Surrogate-model predictions

According to ML-predicted HSE06, Be on Zn's site next to Re on Ga's site in InGaZnO4 (P2/m) (an ordered alloy) has a pair binding energy (positive if bound) for Be_Zn^{0} + Re_Ga^{+} → (Be_Zn-Re_Ga)^{+} of 0.17 eV.
At the ML-estimated HSE06 level, the complex formed by oxygen-site selenium and oxygen-site silicon in wurtzite zinc oxide shows a pair binding energy (positive if bound) for Se_O^{0} + Si_O^{2+} → (Se_O-Si_O)^{2+} of 0.92 eV.
At the ML-predicted HSE06 level, the complex formed by aluminum-site beryllium and oxygen-site chlorine in sapphire (alumina) shows a pair binding energy (positive if bound) for Be_Al^{+} + Cl_O^{+} → (Be_Al-Cl_O)^{2+} of 1.16 eV.
According to surrogate HSE06, the complex formed by magnesium at a substitutional site and an interstitial lithium atom in cubic diamond (carbon) has a pair binding energy (positive if bound) for Mg_C^{-} + Li_i^{+} → (Mg_C-Li_i)^{0} of 3.44 eV.
According to surrogate HSE06, the complex formed by indium-site cadmium and an interstitial chromium atom in ZB indium phosphide has a pair binding energy (positive if bound) for Cd_In^{-} + Cr_i^{2+} → (Cd_In-Cr_i)^{+} of 0.91 eV.
According to ML-predicted HSE06, the complex formed by arsenic-site nitrogen and aluminum-site sodium in B3 aluminum arsenide has a pair binding energy (positive if bound) for N_As^{0} + Na_Al^{2-} → (N_As-Na_Al)^{2-} of 0.9 eV.
According to surrogate HSE06, the complex formed by strontium-site gallium and strontium-site potassium in tetragonal strontium titanate (I4/mcm) has a pair binding energy (positive if bound) for neutral defects of 2.97 eV.
According to surrogate HSE06, the complex formed by aluminum at a substitutional site and an interstitial iron atom in diamond-cubic germanium has a pair binding energy (positive if bound) for neutral defects of 1.03 eV.
According to estimated HSE06, the complex formed by nitrogen-site sulfur and nitrogen-site tellurium in wurtzite aluminum nitride has a pair binding energy (positive if bound) for S_N^{0} + Te_N^{0} → (S_N-Te_N)^{0} of 0.51 eV.
At the surrogate HSE06 level, the complex formed by titanium-site silicon and interstitial titanium in anatase titanium dioxide shows a pair binding energy (positive if bound) for Si_Ti^{0} + Ti_i^{3+} → (Si_Ti-Ti_i)^{3+} of 0.49 eV.
At the estimated HSE06 level, Cd on W's site next to Sr on W's site in 2H-WSe2 (P63/mmc) shows a pair binding energy (positive if bound) for neutral defects of 1.44 eV.
At the ML-HSE06 level, the complex formed by indium-site beryllium and indium-site silicon in bixbyite indium oxide shows a pair binding energy (positive if bound) for Be_In^{-} + Si_In^{+} → (Be_In-Si_In)^{0} of 0.64 eV.